ML-r²SCAN+rVV10 with HSE06 band edges predicts that sulfur-site nitrogen in Sb2Te2S (No. 166) (remark: further charges may be stable) has a trap level E_t − E_v (0/-) of 0.00 eV.
ML-r²SCAN+rVV10 gives amorphous Si78C11N11 at 2.292 g/cm³ (remark: a learned potential made the glass) a Young's modulus of 127 GPa.
ML-r²SCAN+rVV10 gives Lu3YO (No. 221) a shear modulus μ of 44.6 GPa.
ML-r2SCAN predicts that the (201) surface of TiHf2B2 (P4/mbm) has a WF of 3.93 eV.
ML-r²SCAN with HSE06's shift gives amorphous Ba28Sb24S48 (at.%) (remark: a learned potential made the glass; this method failed a lab check) a predicted E_Tauc of 1.99 eV.
ML-r2SCAN predicts that Gd2ErSc3O9 (No. 62) has a shear modulus μ of 89 GPa.
ML-r²SCAN+U gives the (0001) surface of NiMn2O8 (P-3) (from the bulk band edges) an E_vac − E_VBM of 8.69 eV.
ML-r2SCAN predicts that a neutral Ni vacancy in Fe3Ni2Pd3 (Pmmm) (Ni-rich) has a defect formation energy of 1.55 eV.